Estimates, from a fitted model

Columns: ML-estimated energy gap [eV]; ML-estimated maximum zone-centre phonon frequency [meV]
Cs2Pt0.75Hf0.25I6 1.37 23.3
Cs$_2$Hg$_3$Ge$_2$S$_8$ 2.80 55.3
Ba3MgS4 3.49 38.1
Cd$_2$ScSbO$_6$ 3.27 88.5
SrLa$_2$Te$_5$O$_{14}$ 3.83 94.7
LiGa$_{0.69}$In$_{0.31}$Te$_2$ 1.82 43.4
Mn$_2$Ge$_2$S$_5$ 2.14 51.2
Y$_4$Zr(SeO)$_4$ 1.27 68.6
BeEuGeSe$_6$Zn$_2$ 2.24 56.1
CeIn2.7Sb0.3S6 1.53 43.5
Ga2Te4Sn 0.73 27.5
In4Bi2S8.55Te0.45 1.48 42.4
In2HgO4 2.37 76.6
Pb$_2$GeS$_2$Se$_2$ 1.51 47.0
RuP$_{1.96}$Ga$_{0.04}$ 0.92 62.7
CdAl4Nb0.4As3.6Se 1.65 51.4
RbNaAs2S4 2.30 50.2
Zn$_{0.1}$Cu$_{1.122}$Al$_{5.187}$O$_{7.591}$ (#111) 4.18 104
CeBiS2Br2 1.65 37.3
NiBi$_2$Te$_4$ 0.03 20.2
Ag3.3Al1.7TeO6 2.79 100
Cs$_4$K$_4$Zn$_2$Si$_5$Se$_{16}$ 2.87 62.0
Ba$_2$CdS$_5$ 2.57 50.6
Rb$_6$OI$_4$ 2.99 27.1